A machine-learned model estimated all of the following values to approximate the stated functional; they are not calculations or measurements. Some random noise has been added.

ML-estimated HSE06 | the first-neighbour pair formed by Al on the Si sublattice and interstitial B in Si (Fd-3m) | binding energy (neutral pair relative to its separate neutral parts, positive if bound) | about 2.0 eV
Here the pairing energy (isolated neutral defects minus neutral pair, positive if bound) for Ge (Fd-3m) containing Fe at an interstitial site and a single Nb atom replacing Ge as nearest neighbours is given by ML-estimated HSE06 as 1.55 eV.
Checked the ML-estimated r2SCAN interface segregation energy for Ga on a host lattice site at an interface site in the ScNiGa2/Si(001) stack (remark: an idealized interface) and got -1.20 eV.
For the incremental interstitial binding energy for the defect in Ge (Fd-3m) made by adding the vanadium interstitial to a vacancy with one As on neighbouring lattice sites (remark: all defects neutral), the ML-estimated HSE06 value is 3.58 eV.
The work of separation for the In(101)-on-LiNbO3(11-20) (lithium niobate structure) interface carrying 9.2 O atoms per square nanometre (remark: this method failed a lab check: a work of adhesion's change between two substrates), according to ML-estimated r2SCAN+rVV10, is 0.95 J/m2.
Property: interstitial detachment energy (cost of moving the added interstitial far from the cluster, all species neutral); system: the defect in germanium made by adding the C_i defect to the SeV cluster; ML-estimated HSE06 value: about 3.3 eV.
At the ML-estimated r2SCAN level, the best-site segregation energy (interface minus semiconductor interior) for one F atom in an interstitial position at an interface site in the Pt/Si(001) stack (remark: an idealized interface) is -1.1 eV.
